These calculated values have been blurred a little, so none is exact

1. gallium nitride, substitutional P on the N site neighboring substitutional Sc on the Ga site: approximate HSE E_bind for neutral defects (positive = bound) -0.02 eV